Ag2GaBTe4 (I-4, tetragonal) / ML-r²SCAN / static dielectric constant 12.0
YZrGa2Au2S6 (R-3, rhombohedral) / ML-r²SCANh / static dielectric constant 19.8
Sc(SeO3)Br (P2_1/c, monoclinic) / ML-r²SCAN and r²SCAN+rVV10 / static dielectric constant 10.1
GeCuO2 (C2/c) / ML-r²SCAN / static dielectric constant 11.2
CdAg2Te3P4S12 (P2_1, monoclinic) / ML-r²SCAN and r²SCAN+rVV10 / static dielectric constant 11.8
Na2Ti2O5 (P21) / ML-r²SCAN / static dielectric constant 23.5
Zn2SnSe4 (I-42m, tetragonal) / ML-HSEsol / static dielectric constant 9.4
Ba8AgSb2P3 (P-1, triclinic) / ML-HSEsol / static dielectric constant 19.3
Y2TiTeO8 (Pbcn) / ML-r²SCAN / static dielectric constant 15.9
Ca3SiO (Pnma, orthorhombic) / ML-r²SCAN and r²SCAN+rVV10 / static dielectric constant 28.0
Lu2V2Zn4I2O11 (P1, triclinic) / ML-r²SCAN and r²SCAN+rVV10 / static dielectric constant 9.9
CdSn3GeTe2Se3 (P3m1, trigonal) / ML-r²SCAN / static dielectric constant 72
Zn2GeO3 (Pma2, orthorhombic) / ML-r²SCANh / static dielectric constant 8.0
Sr17LaTlTi6Ge2O36 (I4mm, tetragonal) / ML-r²SCAN / static dielectric constant 45.9
Ca5Ti2Tl2O12 (C2/m, monoclinic) / ML-r²SCAN0 / static dielectric constant 31.9
Sr16Sn7TeO32 (P2/m, monoclinic) / ML-PBE0 / static dielectric constant 18.0
CaRh2P2 (P3_221, trigonal) / ML-r²SCAN / static dielectric constant 48.3
Li6PbO5 (I4mm, tetragonal) / ML-r²SCAN / static dielectric constant 13.1
Al4SnSb2Te (Pa-3, cubic) / ML-r²SCAN and r²SCAN+rVV10 / static dielectric constant 13.2
Er2Te5O13 (Pban) / ML-r²SCAN / static dielectric constant 17.9
Ba2MgO2F2 (I4/mmm) / ML-r²SCAN / static dielectric constant 14.4
Mg2Ni(OH)6 (P2_1/c, monoclinic) / ML-r²SCAN+U, with HSE06's ε∞ / static dielectric constant 7.2
ThHfTa2N6 (Pmc21) / ML-r²SCAN / static dielectric constant 87
Sc2MnSe4 (Pnma) / ML-r²SCAN / static dielectric constant 18.6
Be2HfTiO6 (R-3m, rhombohedral) / ML-r²SCAN / static dielectric constant 29.2
SrSeF6 (R-3m) / ML-r²SCAN / static dielectric constant 17.4
As2S3 (I213) / ML-r²SCAN and r²SCAN+rVV10 / static dielectric constant 6.7
CaGa4O7 (C2/c) / ML-r²SCAN / static dielectric constant 9.2
NaLa2(CO3)3I (P-6m2) / ML-r²SCAN / static dielectric constant 11.5
GaTa3O9 (P-1, triclinic) / ML-r²SCAN / static dielectric constant 23.5
SrB2S4 (P4/nbm, tetragonal) / ML-r²SCAN / static dielectric constant 7.6
SnVO3F (C2/c, monoclinic) / ML-r²SCAN+rVV10 and HSE06 / static dielectric constant 18.9